## RbBSe3 (space group P21/c), interstitial H
ML-DD-RSH-CAM results
remark: further charges may be stable
transition level above valence band (0/-1): 1.39 eV

## amorphous Si0.8Al0.2O1.63N0.18 on SiGe3
ML-r²SCAN with hybrid band edges results
remark: a learned potential made the glass; this method failed a lab check
electron barrier: 3.67 eV

## Fe3Mo5Cu2 (space group P4/mmm)
ML-DFT (r2SCAN) results
predicted band gap: 0.00 eV

## O10 Pt2 Re3 (space group No. 71), (013) slab
ML-DFT (r2SCAN) results
work function: 5.58 eV